Estimates, from a fitted model

compound | ML-estimated electron affinity E_A [electronvolts]
CH6NPbF3, 2.5
As0.1P0.9, 4.0
Cs0.01Rb0.99F, -0.52
Te3P4, 4.2
RbBa3LuS5, 1.5
SnH5CN2Cl3, 3.4
Ni0.201Rh0.469S2, 5.0
Yb2Ce2Eu3Se9, 3.6